README: all listed values are machine-learned estimates of what the stated method would give and should not be cited as calculations or measurements. Some random noise has been added.

Checked the ML-r2SCAN relaxed adhesion energy (work per area to split the interface, minimized over which surface keeps the impurity) for the K(110)-on-FeB-type TiSi(001) interface carrying 1.71 ML of Zr (remark: not checked against measurements) and got 0.63 J/m2.
Question: For Sr-ended SrHfO3(101) (orthorhombic perovskite structure) covered first with 7.5 Zr atoms per square nanometre and then with Ta(110) (remark: this method failed a lab check: a work of adhesion's change between two substrates), what is the relaxed separation work in ML-r2SCAN+rVV10? Answer: 1.98 J/m².
The ML-r2SCAN data give the relaxed work of adhesion for a layer of Ba(110) on a substrate of MoC(10-10) (tungsten carbide structure) with 1.1e15 atoms/cm² of Al sandwiched between them (remark: not checked against measurements) as 1.69 J/m2.
The ML-r2SCAN relaxed separation work (lower of the values for leaving the impurity on the film or on the substrate) for In(101) deposited over 3.6 atoms of Si per square nanometre on Al-ended γ-LiAlO2-type LiAlO2(101) (remark: not checked against measurements) is about 0.75 J/m2.
Within ML-r2SCAN+rVV10, the relaxed adhesion energy (work per area to split the interface, minimized over which surface keeps the impurity) for an interface holding S impurities at 7.8e14 cm⁻² between NiAl(110) and Si-ended Ti3SiC2(0001) (312 MAX structure) (remark: this method has passed no lab check, and failed one on pairs that react) comes to 0.66 J/m².
With the ML-r2SCAN functional, the relaxed interfacial work of separation for the interface between Cr(110) and Pb-ended tetragonal perovskite-type PbTiO3(100) containing 1.3e15 atoms/cm² of P (remark: not checked against measurements) works out to 0.35 J/m2.
The entry for an overlayer of Cr(110) on bixbyite-type Y2O3(110) with H at a dose of 7.6e14 cm^-2 at the buried interface (remark: not checked against measurements) records the ML-r2SCAN relaxed work of adhesion as 1.13 J/m2.
Using ML-r2SCAN, we find that the relaxed film-substrate work of separation for a layer of Au(111) on a substrate of rhombohedral oxyfluoride-type YOF(0001) with C impurities at 1.0e15 cm⁻² sandwiched between them (remark: not checked against measurements) is about 0.04 J/m2.
In this work, the work of separation (relaxed, with the impurity staying on whichever surface gives the lower energy) for the interface between CuAu(101) and tugarinovite-type WO2(100) containing Cl impurities at 7.2e14 cm⁻² (remark: not checked against measurements) at the ML-r2SCAN level is 0.3 J/m².
Using ML-r2SCAN+rVV10, we find that the interfacial work of separation (both surfaces relaxed, impurity retained by the one that binds it more strongly) for the Co(0001)/LaScO3(100) (orthorhombic perovskite structure) interface after the addition of 8.7e14 H atoms per square centimetre (remark: this method failed a lab check: a work of adhesion's change between two substrates) is 1.1 J/m2.
The ML-r2SCAN value of the relaxed work of adhesion for Ag(111) in contact with La2SiO5(-101) (X1 oxyorthosilicate structure) across an interface containing C at an areal density of 4.8 nm^-2 (remark: not checked against measurements) is 0.0 J/m2.
Based on ML-r2SCAN+rVV10, the relaxed work of separation (impurity left on the energetically preferred surface) for an overlayer of Ru(0001) on C-ended ζ-Fe2N-type W2C(110) with 5.8 atoms of F per square nanometre at the buried interface (remark: this method has passed no lab check, and failed one on pairs that react) is estimated at about 1.28 J/m².
If ML-r2SCAN+rVV10 is used for Pt(001) deposited over O at 12.2 atoms per nm² on Pd-ended delafossite-type PdCoO2(0001) (remark: this method has passed no lab check, and failed one on pairs that react), the resulting work of separation (relaxed, with the impurity staying on whichever surface gives the lower energy) is 3.1 J/m2.
The ML-r2SCAN+rVV10 prediction for the work of separation (relaxed separated slabs minus the joined interface, per unit area, with the impurity on its preferred side) of a layer of Ag(111) on a substrate of CoSi2(111) (fluorite structure) with O at a coverage of 0.17 ML sandwiched between them (remark: this method has passed no lab check, and failed one on pairs that react) is 1.9 J/m².
